ML-DFT (r2SCAN) gives SnGeAs (space group C2/m, No. 12) a bulk elastic modulus of 36.1 GPa.